# Machine-learning estimates for materials that may not exist (not simulated directly)

ML-r2SCAN run on a-H-N-Ti-C (27 at.% N, 17 at.% Ti and 8 at.% C, balance H, ρ = 1.897 g/cm³) (remark: a learned potential made the glass) finished: static k value = 10.7
ML-r2SCAN+rVV10 run on P-31c Ti6O(0001) on F-43m GaAs(110) (remark: this method failed a lab check) finished: work per unit area to separate the interface into two free surfaces = 2.88 J/m2
ML-r2SCAN+rVV10 run on La₄AgTe in Pnma, No. 62 finished: estimated E_gap = 0.00 eV
ML-r2SCAN run on La₇As₂Cl₆(111) in Fm-3m, No. 225 finished: work function Φ = 2.60 eV
ML-r2SCAN run on Tl₂V₃Ni₂RuSe₆(001) in P-1, No. 2 finished: energy of sulfur adsorption with the regularized-restored SCAN (r²SCAN) functional = 0.33 eV
ML-r2SCAN+rVV10 with HSE06 band edges run on Mg2Sn2As3P in C2, Au on Sn's site, in the growth that favours it most (remark: further charges may be stable) finished: midgap formation energy = 2.58 eV
ML-r2SCAN+rVV10 run on cubic NiAl(111) grown on tetragonal InGaP₂(100) [zincblende (110)] (remark: this method failed a lab check) finished: work per unit area to separate the interface into two free surfaces = 2.28 J/m2
ML-r2SCAN+rVV10 run on Cs₂HfI₂Br₄ in I4/mmm, No. 139 finished: me* = 1.62 mₑ